amorphous Ta49Si39La12 oxide by ML-r2SCAN+rVV10 (remark: a learned potential made the glass) => mean bond length 1.945 Å